Estimated by a model fitted to DFT

{"formula": "HfW2(100) on a PdAs2(100) substrate", "xc": "surrogate r2SCAN+rVV10", "W_sep [J m⁻²]": 3.8}
{"formula": "Rb2PtCl6(100) on a SnO2(100) substrate", "xc": "surrogate r2SCAN+rVV10", "W_sep [J m⁻²]": 0.2}
{"formula": "Ag3Sn(100) on a CaZn2P2(0001) substrate", "xc": "surrogate r2SCAN+rVV10", "remark": "this method failed a lab check: work of separation", "W_sep [J m⁻²]": 0.9}
{"formula": "Pm-3m ScAl3(110) on P42/nmc Nb4O5(100)", "xc": "surrogate r2SCAN+rVV10", "W_sep [J m⁻²]": 2.6}
{"formula": "YH2(111) on a Cu(110) substrate", "xc": "surrogate r2SCAN+rVV10", "W_sep [J m⁻²]": 1.9}
{"formula": "ZnGa2Se4(100) on a CdP2(100) substrate", "xc": "surrogate r2SCAN+rVV10", "W_sep [J m⁻²]": 0.3}
{"formula": "Be(0001) deposited on AlF3(10−10) (rhombohedral trifluoride type)", "xc": "surrogate r2SCAN+rVV10", "remark": "this method failed a lab check: a work of adhesion's change between two substrates", "W_sep [J m⁻²]": 0.5}
{"formula": "Fm-3m PaN(100) on F-43m GaP(100)", "xc": "surrogate r2SCAN+rVV10", "remark": "this method failed a lab check: work of separation", "W_sep [J m⁻²]": 1.9}
{"formula": "SrRuO3(010) on an InBi(001) substrate", "xc": "surrogate r2SCAN+rVV10", "W_sep [J m⁻²]": 0.8}
{"formula": "Ni3P(110) on a ZrN(100) substrate", "xc": "surrogate r2SCAN+rVV10", "W_sep [J m⁻²]": 2.5}
{"formula": "hexagonal Co(10-10) on a HoNiSb(110) substrate", "xc": "surrogate r2SCAN+rVV10", "remark": "this method failed a lab check: work of separation", "W_sep [J m⁻²]": 2.7}
{"formula": "TaGe2(0001) on an AuZn(100) substrate", "xc": "surrogate r2SCAN+rVV10", "W_sep [J m⁻²]": 2.5}
{"formula": "SrSn(001) on a Ti2AlN(0001) substrate", "xc": "surrogate r2SCAN+rVV10", "W_sep [J m⁻²]": 2.1}
{"formula": "Mo2B(001) on a SrMoO4(001) substrate", "xc": "surrogate r2SCAN+rVV10", "remark": "this method failed a lab check: work of separation", "W_sep [J m⁻²]": 1.8}
{"formula": "Be(0001) on an ε-GaSe(0001) substrate", "xc": "surrogate r2SCAN+rVV10", "remark": "this method failed a lab check: work of separation", "W_sep [J m⁻²]": 0.3}
{"formula": "Bi(01-12) on a Si(110) substrate", "xc": "surrogate r2SCAN+rVV10", "remark": "this method failed a lab check: work of separation", "W_sep [J m⁻²]": 1.5}
{"formula": "TaIr3(110) on a CuMnAs(001) substrate", "xc": "surrogate r2SCAN+rVV10", "W_sep [J m⁻²]": 4.4}
{"formula": "Bi2GeTe4(0001) on a MgB4(100) substrate", "xc": "surrogate r2SCAN+rVV10", "W_sep [J m⁻²]": 0.5}
{"formula": "In(101) deposited on YB6(111) (calcium hexaboride type)", "xc": "surrogate r2SCAN+rVV10", "remark": "this method has passed no lab check, and failed one on pairs that react", "W_sep [J m⁻²]": 0.9}
{"formula": "Bi(01-12) on a Cu3Au(100) substrate", "xc": "surrogate r2SCAN+rVV10", "W_sep [J m⁻²]": 2}
{"formula": "Fm-3m NdN(100) on R-3c Ga2O3(01-12)", "xc": "surrogate r2SCAN+rVV10", "W_sep [J m⁻²]": 2.6}
{"formula": "I4/m Ba2CaWO6(001) on I4mm Pb2ZrTiO6(110) [perovskite (100)]", "xc": "surrogate r2SCAN+rVV10", "W_sep [J m⁻²]": 2.8}
{"formula": "BaO(100) on a ZnSe(110) substrate", "xc": "surrogate r2SCAN+rVV10", "W_sep [J m⁻²]": 0.6}
{"formula": "I41md TaAs(103) on P213 PdGa(100)", "xc": "surrogate r2SCAN+rVV10", "W_sep [J m⁻²]": 1.8}